ML estimates (not simulated directly):

ML-r2SCAN+rVV10 and r2SCAN run on Cs2K2ZnSbP (P-1) finished: hole Frohlich coupling = 3